At the ML-r²SCAN level, trigonal Mo2LuRbO8 [P-3m1, No. 164] shows a valence-band density-of-states effective mass of 11.2 m0.
According to ML-r²SCAN, monoclinic Pd2IrLa8 [C2/m, No. 12] has a minimum plasma energy ħω_p of 1.95 eV.
At the ML-r²SCAN level, cubic Rh7Sr4Sb6 [Im-3m, No. 229] shows a v_F,rms of 3.40 ×10⁵ m/s.
At the ML-r2SCAN+rVV10 level, Ir(111)/Ga-terminated Ti2GaC(0001) (remark: this method failed a lab check) shows a θ_c of 62 deg.